The numbers that follow are not calculations or measurements: all are machine-learned estimates of what the specified method would give. Some random noise has been added.

At the ML-estimated r2SCAN level, the relaxed separation energy per unit area for the Cr(110)/La2O3(0001) (A-type sesquioxide structure) junction incorporating Cl at 0.72 monolayer coverage (remark: not checked against measurements) is 0.5 J/m2.
In ML-estimated r2SCAN+rVV10, the work of separation after relaxation associated with a film of Pb(001) on TiO2-ended SrTiO3(001) (cubic perovskite structure) with 1.3e15 atoms/cm² of H at the interface (remark: this method failed a lab check: a work of adhesion's change between two substrates) is about 0.6 J/m2.
The ML-estimated HSE06 functional places the binding energy for SiGe, ordered as zinc blende (the real alloy is random) with the Pd_Ge substitutional defect sitting right next to the Pt_i defect (remark: all defects neutral) at about 1.67 eV.
Applied to the 1NN complex of an extra F atom between lattice sites with the Y-on-Ge substitution in Ge (remark: all defects neutral), ML-estimated HSE06 gives the binding energy as about 1.5 eV.
